Ca2LaNb3Sb6Rh6 (Pmn2_1, no. 31) / ML-r²SCAN / estimated E_g (with SOC): 0.54 eV